Estimated by a model fitted to DFT

alpha-Al2O3 [R-3c], Hf on Al's site next to interstitial N by ML-predicted DFT-HSE06 → binding energy for Hf_Al′ + Nᵢ′ ⇌ (Hf_Al-Nᵢ)′′ (energy cost of separating the pair) 0.86 eV
baddeleyite-type HfO₂, beryllium substitutional on hafnium next to a boron substitutional on hafnium (BeHf–BHf) by ML-predicted DFT-HSE06 (remark: shallow levels aren't counted) → transition level ε(+/0) measured from the VBM 0.72 eV